Machine-learning estimates, not calculations

Crystal & Space group & Case & Method & Remark & Result \\
\hline
ZrO2 & P42/nmc & interstitial S in the +2 charge state, tetragonal & estimated r2SCAN & - & energy barrier for diffusion (excluding formation) 1.36 eV \\
In0.5Ga0.5As, with In and Ga in alternate (001) planes (the real alloy is mostly random) & - & Al on the In sublattice next to the Re_Ga substitutional defect & estimated HSE06 & shallow levels aren't counted & transition level for +1/0 relative to the VBM 0.43 eV \\
ZnTe & F-43m & Ga_Te substitutional defect next to substitutional P on the Te site & surrogate HSE06 & - & binding energy for Ga_Te(0) + P_Te(-1) → Ga_Te–P_Te(-1) 0.26 eV \\
monoclinic HfO2 & P21/c & Re_Hf-O_i complex & ML-estimated HSE06 & - & complex binding energy, Re_Hf(-1) + O_i(-2) → Re_Hf–O_i(-3) -0.16 eV \\
theta-Al2O3 & - & complex of Se substituting for O and F at a site normally held by O at nearest-neighbour separation & ML-predicted HSE06 & shallow levels aren't counted & location of ε(+1/-1) above the valence band edge 5.72 eV \\
C & - & +1 state of diffusing Re interstitials, diamond-cubic & surrogate r2SCAN & - & energy barrier for diffusion (excluding formation) 3.74 eV \\
GaAs & - & interstitial Cr carrying total charge +3, zinc-blende & estimated r2SCAN & - & hopping barrier for long-range diffusion 1.28 eV \\
rhombohedral LaAlO3 & - & Sn substituting for Al directly beside one Ge atom in place of a host Al atom & ML-predicted HSE06 & - & defect-pair binding energy for Ge_Al(+1) + Sn_Al(0) → Ge_Al–Sn_Al(+1) 0.03 eV \\
hexagonal La2O3 & P-3m1 & first-neighbour pair formed by the Fe interstitial and a single Mn interstitial & ML-predicted HSE06 & shallow levels aren't counted & 0/-1 charge-state transition energy above the VBM 4.34 eV \\
Hf0.5Zr0.5O2 in hafnia's polar orthorhombic form, with Hf and Zr in alternate (001) planes & - & complex of the O_i defect and the Y-on-Hf substitution at nearest-neighbour separation & ML-predicted HSE06 & - & binding energy of the neutral pair 0.72 eV \\
zinc-blende BAs & - & complex of Zr on the B site and an extra, interstitial Na atom & ML-estimated HSE06 & - & energy gain upon Zr_B(+1) + Na_i(+1) + 2 e⁻ → Zr_B–Na_i(0) 0.22 eV \\
4H-SiC & - & first-neighbour pair formed by O occupying one C site and the Cu_i defect & surrogate HSE06 & shallow levels aren't counted & +1/0 transition level relative to the CBM (downward) 0.41 eV \\
WS2 & P63/mmc & migration of interstitial chromium, bulk 2H, charge 0 & ML-r2SCAN & - & migration enthalpy 1.07 eV \\
ZnSe & F-43m & W migration by the interstitial mechanism, zinc-blende, charge +2 & ML-estimated r2SCAN & - & migration barrier 1.06 eV \\
cubic Y2O3 & Ia-3 & complex of a single O vacancy and Ag on the Y sublattice at nearest-neighbour separation & ML-HSE06 & - & binding energy associated with Ag_Y(0) + v_O(+2) → Ag_Y–v_O(+2) 1.14 eV \\
wurtzite AlN & - & single W atom replacing Al as a nearest neighbour of Si substituting for Al & surrogate HSE06 & shallow levels aren't counted & E(+1/0) − E_VBM 4.32 eV \\